Surrogate-model predictions

Crystal	Method	Remark	Work of separation W$_{sep}$ [J m-2]
hexagonal NiSb(0001)/cubic SrCl$_{2}$(110) junction	ML-r2SCAN+rVV10	this method failed a lab check: work of separation	1
orthorhombic FeAs$_{2}$(010)/tetragonal AlInP$_{2}$(112) [zincblende (110)] junction	ML-r2SCAN+rVV10	-	0.9
Im-3m Ta(110) on P42/mnm MgTa2O6(101)	ML-r2SCAN+rVV10	this method failed a lab check: work of separation	2.2
P6422 TaSi2(10-10) on Pnnm NiSb2(010)	ML-r2SCAN+rVV10	-	2
tetragonal HfSiS(001)/tetragonal Zr$_{5}$Te$_{4}$(110) junction	ML-r2SCAN+rVV10	-	0.6
Pnma ScAlO3(110) on P42/mnm MnF2(101)	ML-r2SCAN+rVV10	-	1.3
tetragonal Ti$_{5}$Te$_{4}$(110)/cubic Cu(110) junction	ML-r2SCAN+rVV10	-	1.5
cubic ZrRh$_{3}$(111)/orthorhombic SrZnO$_{2}$(001) junction	ML-r2SCAN+rVV10	this method failed a lab check: work of separation	2.1